Estimates, from a fitted model

Table. ML-estimated Poisson's ratio.
scandium bromide (ScBr3), 0.25
Hf0.92Zr0.08C0.967, 0.17
Zr4AlO3, 0.28
V3Zr2C3N2, 0.23
ScI3, 0.24
EuAl10Si8, 0.26
TiAlPd2, 0.39
F2, 0.27
aluminum monosulfide (AlS), 0.25
ScSb0.95Al0.05, 0.26
La0.1Tb2.9NbO7, 0.27
Ti3InCN, 0.23
ZnNi2Sb2Pd, 0.33
SrTl3, 0.32
BaTmCrO4, 0.26
hexagonal Re0.4F0.6 (P63/mmc), 0.33
CrBr, 0.31
Cd0.5Zn0.5O, 0.37
HoZrBrO3, 0.29
Sm2CaAl2O7, 0.23
orthorhombic Lu2B10Rh (Pbam), 0.18
cubic Zr2Mo3C2N3 (Fm-3m), 0.27
Mn3B, 0.21
Mg3Sb1.4925Bi0.209Au0.2885Te0.01, 0.29